compound	symmetry	functional	result
Pd1 Rh1 W2	P4₂/mbc	ML-r2SCAN meta-GGA	plasma energy 6.21 eV
Ag1 Dy1 Rh1 Sc1	F4̄3m	ML-r2SCAN meta-GGA	plasma energy 5.36 eV
Sc3NbGe2	P4/mmm	ML-r2SCAN meta-GGA	plasma energy 3.33 eV
Mn1 Rh5 Sc6	Immm	ML-r2SCAN meta-GGA	plasma energy 3.70 eV
Cu3 S8 Sr4 Y2	R3̄	ML-r2SCAN meta-GGA	plasma energy 1.64 eV
Ca1 Cu4 Mo2 Si2 V2	Cmmm	ML-r2SCAN meta-GGA	plasma energy 2.78 eV
Ru3 Si2 Y1	P6/mmm	ML-r2SCAN meta-GGA	plasma energy 4.87 eV
Ag3 Ga1 La2	Fmmm	ML-r2SCAN meta-GGA	plasma energy 3.32 eV
Cu1 Mn1 Os1 Pd2 Ta1	Imma	ML-r2SCAN meta-GGA	plasma energy 3.14 eV
Ti2NiSbTe4	P-3	ML-r2SCAN meta-GGA	plasma energy 2.02 eV
Rh3NiGa2	Pm	ML-r2SCAN meta-GGA	plasma energy 3.51 eV
Al11 Ir2 Mn10	Pmm2	ML-r2SCAN meta-GGA	plasma energy 2.36 eV
In2 La7 Pt2	Imm2	ML-r2SCAN meta-GGA	plasma energy 1.84 eV
C1 Ge3 Sr2 Y6	P1̄	ML-r2SCAN meta-GGA	plasma energy 1.33 eV
Ge1 Mn5 Ru6	Cmmm	ML-r2SCAN meta-GGA	plasma energy 3.41 eV
H3 Ni1 Pd11 Tl4	P4/mmm	ML-r2SCAN, from the Fermi surface	mean plasma energy ħω_p 2.94 eV
Al1 Mg3 Sn3	Pnnm	ML-r2SCAN meta-GGA	plasma energy 5.43 eV
Hf3Cd4B4	R-3m	ML-r2SCAN meta-GGA	plasma energy 4.28 eV
Co1 Ge5 Mn2 Sb2 Ta1 Y2	P6̄m2	ML-r2SCAN meta-GGA	plasma energy 2.61 eV
Ag4 Mg1 Zn3	Pmm2	ML-r2SCAN meta-GGA	plasma energy 7.86 eV
Fe3 P8 Ti1	P2/m	ML-r2SCAN meta-GGA	plasma energy 1.77 eV
As3P2Ru8	I4/mmm	ML-r2SCAN meta-GGA	r2SCAN plasma frequency 4.29 eV
Ag6 Ba3 Ga6 Mg4 Rh6	R3	ML-r2SCAN meta-GGA	plasma energy 2.98 eV
Cu1 P4 Pd1	P4/mcc	ML-r2SCAN meta-GGA	plasma energy 3.46 eV
Ti4MnCo16Pt2Rh5	P3m1	ML-r2SCAN meta-GGA	plasma energy 2.79 eV
SrPtAs	I41md	ML-r2SCAN meta-GGA	plasma energy 3.57 eV
Ba6 I3 Sb1 Te2	C2/m	ML-r2SCAN+rVV10	plasma energy 2.98 eV
SrZr2V4Ga2Pt	Imm2	ML-r2SCAN meta-GGA	plasma energy 1.96 eV
Ag1 Sr3 Zn3	P4/m	ML-r2SCAN meta-GGA	plasma energy 3.16 eV
Au5 Cr4 Cu8 Rh15	P4₂/mmc	ML-r2SCAN meta-GGA	plasma energy 3.45 eV
B1 Si3 Ta5	P6₃/mcm	ML-r2SCAN meta-GGA	plasma energy 3.82 eV
Ga4 Ho3 Ni6 Rh6 S3	Cmmm	ML-r2SCAN meta-GGA	plasma energy 2.56 eV